Estimates, from a fitted model

ML-estimated enthalpy of formation ΔH_f [eV/atom]
Cd3HgTe4: -0.41
NbAgCl6: -1.23
As7O16ScSr3: -2.14
NdIO: -2.98
F6SnSr: -3.28
DyTeBr: -1.80
In5W2: 0.14
Ce7Ni13: -0.40
CuEr2O13Se4: -1.76
FeNaO8S2 (C2/m, monoclinic): -1.73
MnEu7: -0.07
La0.42Y1.58O3: -3.89
Bi6Ge6La: -0.16
GaNaLa: -0.37
SmNi3Sb9: -0.36
K2CS3: -0.84
Mo5O3: -0.92
CrIn5Sb7: -0.12
O7Pt2Sm2: -2.21
FeSb: -0.08
O3Zr: -2.89
Cl3Tl (Fm-3m, cubic): -0.80
TiNi2Pt: -0.63
BiCo: 0.10